Estimated by a model fitted to DFT

Ga (010)–fluorite-structured CdF₂ (111) interface | surrogate r2SCAN+rVV10 (remark: this method failed a lab check: a work of adhesion's change between two substrates) | work of separation: 1 J/m2
RuAl (110)–TiSi₂ (111) (C54 type) interface | surrogate r2SCAN+rVV10 (remark: this method has passed no lab check, and failed one on pairs that react) | work of separation: 3.6 J/m2
Cmcm CrB(111) on P42/mnm IrO2(110) | surrogate r2SCAN+rVV10 | work of separation: 2.7 J/m2
tetragonal Cr₅B₃ (001)/cubic Ag (100) interface | surrogate r2SCAN+rVV10 | work of separation: 3 J/m2
tetragonal TiAl (110)/hexagonal Ti (0001) interface | surrogate r2SCAN+rVV10 | work of separation: 3.9 J/m2
cubic Pd (111)/cubic HoTl (111) interface | surrogate r2SCAN+rVV10 | work of separation: 3.7 J/m2
cubic FeNi₃ (110)/tetragonal Sr₄As₂O (101) interface | surrogate r2SCAN+rVV10 (remark: this method failed a lab check: work of separation) | work of separation: 1.5 J/m2
cubic K (100)/cubic Y₂C₃ (100) interface | surrogate r2SCAN+rVV10 | work of separation: 0.8 J/m2